Output of a DFT surrogate for materials that may not exist:

| formula | space group | system | method | remark | result |
|---|---|---|---|---|---|
| palladium gallium antimonide Pd₅GaSb | P4/mmm, No. 123 | - | ML-r²SCAN | - | shear modulus 56 GPa |
| Rb₃VO(CO₃)(O₂)₂(010) slab | Cm, No. 8 | from the bulk band edges | ML-HSE | - | ionization potential 5.34 eV |
| niobium scandium oxide glass (Sc/(Nb+Sc) = 0.28) | - | - | ML-r2SCAN with HSE06's shift | a learned potential made the glass; this method failed a lab check | estimated Tauc gap 4.29 eV |
| Mg(0001)–single-layer SnO interface | - | - | ML-r2SCAN+rVV10 with HSE06 band edges | this method failed a lab check | electron barrier 1.48 eV |
| rhombohedral CsICl₂(11-20) on a zircon-type TaBO₄(100) substrate | - | - | ML-r2SCAN+rVV10 with HSE06 band edges | - | valence offset (film less substrate) 1.63 eV |
| Al-terminated 211 MAX-structured Ti₂AlC(0001)–Mo(110) interface | - | - | ML-r2SCAN+rVV10 | this method failed a lab check | work of separation 4.26 J/m² |
| crystalline Mo₃Nb gate on ZrO₂, interfacial oxygen 7 nm⁻² | - | - | ML-r²SCAN | a learned potential made the glass | unrelaxed work of separation 2.79 J/m² |
| amorphous Sb32Ti27Ge25Y16 oxide | - | - | ML-r²SCAN | a learned potential made the glass | static dielectric constant 15.1 |